Estimated by a model fitted to DFT

Within estimated r²SCAN+rVV10, the Pm-3m LaPd3(111)/P4bm Ba2TiSi2O8(110) interface (remark: this method failed a lab check: work of separation) is found to have an ideal work of separation (W_sep) of 1.72 J/m2.
the P63/mmc RhTe(10-11)/P-3m1 BaMg2As2(0001) interface was studied in estimated r²SCAN+rVV10 (remark: this method failed a lab check: work of separation), where its ideal work of separation (W_sep) equals 1.31 J/m2.
Within estimated r²SCAN+rVV10, the Pm-3m NdHg(110)/I-42m Cu2HgGeS4(110) interface (remark: this method failed a lab check: work of separation) is found to have an ideal work of separation (W_sep) of 2.27 J/m2.
Within estimated r²SCAN+rVV10, the Sn(100)–Fe2P-type Pd2Si(0001) interface (remark: this method has passed no lab check, and failed one on pairs that react) is found to have a separation work of 2.01 J/m2.
the Pm-3m LaAlO3(110)/Pna21 CdP2(110) interface was studied in estimated r²SCAN+rVV10, where its ideal work of separation (W_sep) equals 0.72 J/m2.
the P63/mmc Ti(0001)/F-43m AlP(111)B interface was studied in estimated r²SCAN+rVV10 (remark: this method failed a lab check: work of separation), where its ideal work of separation (W_sep) equals 3.7 J/m2.
the Im-3m Nb(100)/Pm-3m NbRh3(100) interface was studied in estimated r²SCAN+rVV10, where its ideal work of separation (W_sep) equals 4.78 J/m2.
Within estimated r²SCAN+rVV10, the Au(111)–YB-terminated aluminium diboride-type YB2(11−21) interface (remark: this method has passed no lab check, and failed one on pairs that react) is found to have a separation work of 2.48 J/m2.
Within estimated r²SCAN+rVV10, P63/mmc Cr2AlC(0001) on I41/a BaWO4(101) (remark: this method failed a lab check: work of separation) is found to have an ideal work of separation (W_sep) of 0.68 J/m2.
the I4/mmm TiAl3(112)/C2/m NbSb2(10-1) interface was studied in estimated r²SCAN+rVV10, where its ideal work of separation (W_sep) equals 1.56 J/m2.
the P4/mmm MnPt(101)/Ccce AuSn4(010) interface was studied in estimated r²SCAN+rVV10, where its ideal work of separation (W_sep) equals 1.88 J/m2.
the Im-3m Li(110)/P63/mmc Zr(0001) interface was studied in estimated r²SCAN+rVV10, where its ideal work of separation (W_sep) equals 1.95 J/m2.
Within estimated r²SCAN+rVV10, R-3m TlBiS2(10-14) on Pm-3m SrZrO3(110) is found to have an ideal work of separation (W_sep) of 0.85 J/m2.
the P42/n Zr3Si(110)/P-3m1 Ta2C(0001) interface was studied in estimated r²SCAN+rVV10, where its ideal work of separation (W_sep) equals 4.47 J/m2.
Within estimated r²SCAN+rVV10, Pm-3m ScAl3(110) on F-43m GaAs(100) (remark: this method failed a lab check: work of separation) is found to have an ideal work of separation (W_sep) of 2.01 J/m2.
Within estimated r²SCAN+rVV10, the P63/mmc Ru(0001)/Pnma GeSe(100) interface (remark: this method failed a lab check: work of separation) is found to have an ideal work of separation (W_sep) of 1.92 J/m2.
Within estimated r²SCAN+rVV10, the Fddd TiSi2(001)/P63/mmc Li3P(0001) interface (remark: this method failed a lab check: work of separation) is found to have an ideal work of separation (W_sep) of 0.88 J/m2.
Within estimated r²SCAN+rVV10, the I4/mcm Ta2B(001)/P4/nmm ThOS(001) interface (remark: this method failed a lab check: work of separation) is found to have an ideal work of separation (W_sep) of 2.6 J/m2.
the I4/mcm CoSn2(100)/Im-3m V(110) interface was studied in estimated r²SCAN+rVV10, where its ideal work of separation (W_sep) equals 2.83 J/m2.
Within estimated r²SCAN+rVV10, the Fd-3m LuRh2(100)/Pm-3n W(111) interface is found to have an ideal work of separation (W_sep) of 5.29 J/m2.
Pa-3 SrN2O6(100) on I4/mmm K2MgH4(001) was studied in estimated r²SCAN+rVV10, where its ideal work of separation (W_sep) equals 0.32 J/m2.
the P63mc BeO(0001)A/R-3 MgPdF6(01-12) interface was studied in estimated r²SCAN+rVV10, where its ideal work of separation (W_sep) equals 0.66 J/m2.
Within estimated r²SCAN+rVV10, the P63/mmc Co(10-10)/P6/mmm LaGa2(10-12) interface is found to have an ideal work of separation (W_sep) of 2.73 J/m2.
Pm-3m HfRu(110) on P-3m1 PtTe2(0001) was studied in estimated r²SCAN+rVV10, where its ideal work of separation (W_sep) equals 1.89 J/m2.
Within estimated r²SCAN+rVV10, the F-43m AlAs(110)/Ia-3 La2O3(110) interface is found to have an ideal work of separation (W_sep) of 1.88 J/m2.
Within estimated r²SCAN+rVV10, Fm-3m NbN(100) on Fm-3m AgBr(100) (remark: this method failed a lab check: work of separation) is found to have an ideal work of separation (W_sep) of 0.9 J/m2.
the P4/mmm MnGa(001)/P63/mmc La(0001) interface was studied in estimated r²SCAN+rVV10, where its ideal work of separation (W_sep) equals 2.67 J/m2.
the Im-3m W(100)/R-3m B6As(01-12) interface was studied in estimated r²SCAN+rVV10 (remark: this method failed a lab check: work of separation), where its ideal work of separation (W_sep) equals 4 J/m2.
Within estimated r²SCAN+rVV10, the R-3m KDyS2(10-11)/P-3m1 CaZn2As2(0001) interface is found to have an ideal work of separation (W_sep) of 0.5 J/m2.
Within estimated r²SCAN+rVV10, the Immm LiC(011)/Pca21 HfO2(100) interface is found to have an ideal work of separation (W_sep) of 1.31 J/m2.
Within estimated r²SCAN+rVV10, the P6322 Ni3N(10-11)/P63/mmc Ti(10-10) interface is found to have an ideal work of separation (W_sep) of 5.45 J/m2.
Within estimated r²SCAN+rVV10, the Fd-3m TiW(110) [bcc (110)]/F-43m YNiSb(110) interface (remark: this method failed a lab check: work of separation) is found to have an ideal work of separation (W_sep) of 3.43 J/m2.